Estimates for ideal, clean interfaces

* film of BaI2(101) on ScTaO4(010): surrogate r2SCAN+rVV10 work of separation W_sep 0.63 J m-2
* film of CoAl(110) on hexagonal NbN(10-10): surrogate r2SCAN+rVV10 work of separation W_sep 2.65 J m-2
* Ni(001) coating on Li2CO3(001) (zabuyelite structure): surrogate r2SCAN+rVV10 (remark: this method failed a lab check: a work of adhesion's change between two substrates) work of separation W_sep 0.6 J m-2
* film of SrCaSn(001) on CaCO3(0001): surrogate r2SCAN+rVV10 work of separation W_sep 1.19 J m-2
* film of FePd(001) on ThTe(111): surrogate r2SCAN+rVV10 work of separation W_sep 3.3 J m-2
* Immm RbO(013) on R-3m BaTiF6(11-20): surrogate r2SCAN+rVV10 work of separation W_sep 0.29 J m-2
* film of A15 W(111) on Ba4Sb2O(001): surrogate r2SCAN+rVV10 (remark: this method failed a lab check: work of separation) work of separation W_sep 1.84 J m-2
* film of PtSi(011) on hexagonal YSi2(10-10): surrogate r2SCAN+rVV10 work of separation W_sep 1.86 J m-2